Compound	Symmetry	Case	Theory	Remark	Result
Ca2In9Zn3	C222	-	ML-DFT (r2SCAN)	-	permittivity at 633 nm (ε2) 25.8
Sr3Bi4O	P21/c	-	ML-r2SCAN+rVV10	-	elastic constant (C13) 24 GPa
Yb2YCoNi3As2	P-4m2	-	ML-DFT (r2SCAN)	-	interband ε2 (0.5 eV) 50
La2H2At3Cl	P-3m1	-	ML-r2SCAN+rVV10	-	distance to the next conduction band 0.07 eV
Sr2Pd4SnSb3	P-4m2	-	ML-DFT (r2SCAN)	-	states at Fermi level with spin-orbit coupling 0.476 per eV per atom
Nd2Sn3MoAs6O24	I41/acd	-	ML-r2SCAN shifted to the HSE06 gap	-	onset of direct absorption at 1 per μm 2.82 eV
CsWOBr4	C2	-	ML-r2SCAN+U shifted to the HSE06 gap	-	direct absorption at 589 nm 0.6 per μm
Sn7IrZn4	P-1	-	ML-DFT (r2SCAN)	-	resistivity times mean free path along best axis 17.5 ×10⁻¹⁶ Ω m²
Li2GaTa2O7	P3m1	-	ML-DFT (r2SCAN)	-	elastic constant (C13) 81 GPa
Ca2TaCu2As3Rh2	Cm	-	ML-DFT (r2SCAN)	-	resistivity times mean free path along worst axis 60 ×10⁻¹⁶ Ω m²
Ba4Sr2Sc2Al4O15	P-1	-	ML-r2SCAN and HSE06	-	strongest infrared line 630 cm-1
Ba2Ca(BO3)2	R-3m	-	ML-DFT (r2SCAN)	-	vibrational free energy (1000 K) -211 meV/atom
Mg16Zr8Co3Pd21	Cmmm	-	ML-DFT (r2SCAN)	-	interband ε2 (1 eV) 36.9
YSc3O6	Ia-3	oxygen self-interstitial	ML-r2SCAN with HSE06 band edges	further charges may be stable	transition level below conduction band (+1/0) 4.59 eV
MgScPt2	Fm-3m	-	ML-DFT (r2SCAN)	-	Poisson ratio 0.394
BaNb2Fe9	P21/m	-	ML-DFT (r2SCAN)	-	volume 15.3 Å³ per atom
BaLaMgNbZn2	P-3m1	-	ML-DFT (r2SCAN)	-	reflectance (550 nm) 55.9 %
Mg2Pd(PO4)2	C2/m	-	ML-DFT (r2SCAN)	-	r2SCAN gap without the coupling 1.80 eV
Zr2OSi	Amm2	-	ML-DFT (r2SCAN)	-	interband ε2 (0.5 eV) 34.7
Ba10MnRu4O20	I4/mmm	-	ML-DFT (r2SCAN)	-	size of the spin polarisation at Fermi level 57.3 %
NaHgSn	Cm	-	ML-DFT (r2SCAN)	-	lowest plasma frequency 2.58 eV
ZrTi5Zn4	P4/mmm	-	ML-DFT (r2SCAN)	-	reflectance (550 nm) 55.3 %
Sr2Ni2In	Cmmm	-	ML-DFT (r2SCAN)	-	mean interband ε2 from 800 to 2500 nm 25.9
La36Co18Ag4Rh5	P-1	-	ML-DFT (r2SCAN)	-	highest phonon frequency 184 cm-1
YCuTe2	P3m1	hydrogen interstitial defect, in the growth regime where the defect forms most readily	ML-r2SCAN+rVV10 with HSE06 band edges	further charges may be stable	formation energy with Fermi level at valence band top (charge -1) 1.94 eV
Ti2VN3	Immm	-	ML-DFT (r2SCAN)	-	bulk over shear modulus 1.45
VP2Ir8RuRh2	P4/mmm	-	ML-DFT (r2SCAN)	-	elastic constant (C11) 562 GPa
Ag3Zn2In2	C2/m	-	ML-DFT (r2SCAN)	-	least unscreened plasma energy over polarisations 6.89 eV
NbCoB	Ima2	-	ML-DFT (r2SCAN)	-	elastic constant (C12) 173 GPa
ZnCdIr2F12	P4/nmm	-	ML-DFT (r2SCAN)	-	highest phonon frequency 671 cm-1
GdMgZr2	P4/mmm	-	ML-DFT (r2SCAN)	-	Young's modulus 78 GPa
CaMn2AsP	I4mm	-	ML-DFT (r2SCAN)	-	bulk over shear modulus 2.18